Estimates from a network trained on simulations for materials that may not exist

GaPaF₆ in Fm-3m by ML-r2SCAN → estimated VBM–CBM gap 2.77 eV
MoIn₁₆Al₁₅Sb₃₁Te in Cm by ML-r2SCAN+rVV10 → estimated VBM–CBM gap 0.31 eV
Sc₂ZrTaAlSi in C2 by ML-r2SCAN → estimated VBM–CBM gap 0.00 eV
K₃NbTeS₃ in Pm by ML-r2SCAN+rVV10 → estimated VBM–CBM gap 2.00 eV
HfTa₈Fe₈Mo₅ in P3m1 by ML-r2SCAN → estimated VBM–CBM gap 0.00 eV
LaHfTlH₆F₄ in R-3 by ML-r2SCAN → estimated VBM–CBM gap 3.74 eV
Mo₃Al₂Si in Cm by ML-r2SCAN → estimated VBM–CBM gap 0.00 eV
CaCu2Al9 in Amm2 by ML-r2SCAN → estimated VBM–CBM gap 0.00 eV
LaAgO₂ in Pnma by ML-r2SCAN → estimated VBM–CBM gap 2.27 eV
Ga₄SnC₄ in P6₃mc by ML-r2SCAN+rVV10 → estimated VBM–CBM gap 0.49 eV
BaCo₆S₈ in R-3 by ML-r2SCAN → estimated VBM–CBM gap 0.00 eV
Ba₂PdAg₃Si₄ in P-4m2 by ML-r2SCAN → estimated VBM–CBM gap 0.00 eV
Mo₂Pd₃ in C2/m by ML-r2SCAN → estimated VBM–CBM gap 0.00 eV
CaMg2Cd2Hg3F16 in P212121 by ML-r2SCAN+rVV10 → estimated VBM–CBM gap 2.93 eV
Cs2SrEuSb2 in P-4m2 by ML-r2SCAN+rVV10 → estimated VBM–CBM gap 0.45 eV
CaZr₂Al₄Si₂Ru₈ in Cmcm by ML-r2SCAN → estimated VBM–CBM gap 0.00 eV
BaMgW₂N₄ in P-3m1 by ML-r2SCAN+rVV10 → estimated VBM–CBM gap 0.00 eV
CdInF₃ in C2/m by ML-r2SCAN+rVV10 → estimated VBM–CBM gap 1.24 eV
Sc2AuZn3 in Fmmm by ML-r2SCAN → estimated VBM–CBM gap 0.00 eV
Al₂CuH₂ in I4/mmm by ML-r2SCAN → estimated VBM–CBM gap 0.00 eV
Al₁₃Ga₄Ag₂IrPd₂Pt₃ in P4mm by ML-r2SCAN → estimated VBM–CBM gap 0.00 eV
RbAgBe₂F₆ in C2/c by ML-r2SCAN → estimated VBM–CBM gap 3.69 eV
ZrCo₄Si₂ in P4₂/mnm by ML-r2SCAN → estimated VBM–CBM gap 0.00 eV
Tl₂CuMgCl₅ in Cmc2₁ by ML-r2SCAN+rVV10 → estimated VBM–CBM gap 1.90 eV
V3GeSb2 in Cmcm by ML-r2SCAN → estimated VBM–CBM gap 0.00 eV
Nb₃Ge₂Au₅N₆ in Cmce by ML-r2SCAN → estimated VBM–CBM gap 0.00 eV
Ta₂Nb₂PdAu in P-4m2 by ML-r2SCAN → estimated VBM–CBM gap 0.00 eV
InTi₃S₆ in P-31m by ML-r2SCAN → estimated VBM–CBM gap 0.00 eV
Y₃Nb₂Tl₃BiO₆ in Cmmm by ML-r2SCAN → estimated VBM–CBM gap 0.00 eV
Hf2Sn in P63/mmc by ML-PBEsol → estimated VBM–CBM gap 0.00 eV
Cd₅F₁₂ in P2₁/c by ML-r2SCAN → estimated VBM–CBM gap 1.42 eV
NbTe₂I₂ in C2/m by ML-r2SCAN → estimated VBM–CBM gap 0.76 eV